Compound  Theory  Remark  Separation work [J/m^2]
M′-fergusonite-type YTaO4(010)–Sb(0001) interface  ML-r2SCAN+rVV10  this method failed a lab check  0.30